# Output of a DFT surrogate for possibly hypothetical materials (not calculations)

Crystal, Functional, Remark, Density [g/cm³]
amorphous Ti79Si21 oxide, ML-r2SCAN+rVV10, a learned potential made the glass, 3.49